- amorphous Co63In28W9 oxide: ML-r2SCAN+rVV10 (remark: a learned potential made the glass) formation energy -1.81 eV/atom